Calculated results with some random noise added

Within approximate HSE06, Sn on Hf's site next to Ta on Hf's site in monoclinic HfO2 (remark: some electrons of Sn_Hf–Ta_Hf(-2) may be the host's own) is found to have a location of ε(-1/-2) above the valence band edge of 4.58 eV.